Surrogate-model predictions

Be on Ge's site next to Be on Ge's site in rutile GeO2 (P42/mnm) was studied in ML-predicted HSE (remark: shallow levels aren't counted), where its transition level ε(+1/0) measured from the VBM equals 0.06 eV.

Within surrogate r²SCAN, migration of the F_O–V_O pair in rutile TiO₂ (P4₂/mnm) (q = +1) is found to have a migration barrier of 1.99 eV.

Hf migration by the interstitial mechanism in GaSb (F-43m) (zinc-blende, charge +1) was studied in estimated HSE, where its migration barrier equals 1.64 eV.

Vanadium interstitial migration in β-Ga₂O₃ (C2/m) (q = +5) was studied in ML-HSE, where its migration barrier equals 1.08 eV.

A complex of a hafnium-for-copper substitution and a scandium-for-copper substitution (HfCu–ScCu) in cuprite (Cu₂O) was studied in estimated HSE, where its binding energy for Fermi energy at the valence band edge (energy released on pairing) equals -1.27 eV.

A complex of a selenium-for-oxygen substitution and the indium vacancy (SeO–VIn) in InGaZnO₄ (P2/m) (long-range-ordered alloy) was studied in ML-HSE (remark: shallow levels aren't counted), where its transition level ε(+1/0) measured from the VBM equals 1.8 eV.

A complex of a zinc-for-calcium substitution and an interstitial sodium atom (Zn_Ca–Naᵢ) in fluorite CaF₂ was studied in ML-predicted HSE (remark: shallow levels aren't counted), where its transition level ε(+1/−1) measured from the VBM equals 7.48 eV.

Within surrogate HSE, a complex of a phosphorus-for-lanthanum substitution and a tantalum-for-lanthanum substitution (PLa–TaLa) in A-type La₂O₃ (remark: shallow levels aren't counted) is found to have a transition level ε(−2/−3) measured down from the CBM of 0.51 eV.

A complex of a silicon-for-oxygen substitution and the hafnium vacancy (SiO–VHf) in monoclinic HfO₂ (P2₁/c) was studied in ML-predicted HSE, where its binding energy for neutral defects (energy released on pairing) equals 9.44 eV.

Within ML-predicted HSE, La on Hf's site next to interstitial Cu in HfSiO4 (I41/amd) is found to have a binding energy for La_Hf⁻¹ + Cuᵢ⁻¹ ⇌ (La_Hf–Cuᵢ)⁻² (energy released on pairing) of 0.05 eV.

A complex of a germanium-for-aluminum substitution and a silicon-for-aluminum substitution (GeAl–SiAl) in zinc-blende AlAs was studied in ML-estimated HSE, where its binding energy for Ge_Al⁺¹ + Si_Al⁺¹ + e⁻ ⇌ (Ge_Al–Si_Al)⁺¹ (energy released on pairing) equals -0.21 eV.

Fe migration by the vacancy mechanism in SiC (P63mc) (4H, on Si's site, paired with a vacancy of Si, charge +1) was studied in estimated r²SCAN, where its migration barrier equals 4.89 eV.